Estimated by a model fitted to DFT

| Compound | Space group | System | Functional | Remark | Result |
|---|---|---|---|---|---|
| bixbyite In2O3 | Ia-3 | Ca on In's site next to interstitial Cu | ML-HSE | - | binding energy (positive if they attract) (Ca_In(-1) + Cu_i(+1) → Ca_In–Cu_i(0)) 0.77 eV |
| hexagonal La2O3 | - | pair made of gallium replacing lanthanum and the lithium interstitial | ML-HSE | shallow levels aren't counted | transition level above valence band (+2/+1) 0.42 eV |
| MgO | - | diffusion of interstitial chlorine, charge state -1 | ML-HSE | - | migration barrier 1.41 eV |
| rock-salt CTi | - | vacancy-mediated magnesium diffusion on the carbon sublattice | estimated r²SCAN | - | migration barrier 4.49 eV |
| wurtzite BeO | - | diffusion of interstitial arsenic, charge state 0 | estimated r²SCAN | - | migration barrier 1.23 eV |
| α-quartz GeO2 | P3_121, trigonal | pair made of arsenic replacing oxygen and yttrium replacing germanium | surrogate HSE | - | binding energy (positive if they attract) (As_O(-1) + Y_Ge(-1) → As_O–Y_Ge(-2)) -0.57 eV |
| monoclinic O2Zr | - | pair made of phosphorus replacing zirconium and a missing oxygen atom | estimated HSE | - | binding energy (positive if they attract) (Fermi level at mid-gap) 0.7 eV |
| zinc-blende SZn | - | pair made of indium replacing zinc and titanium replacing zinc | estimated HSE | - | binding energy (positive if they attract) (In_Zn(+1) + Ti_Zn(+2) → In_Zn–Ti_Zn(+3)) -0.75 eV |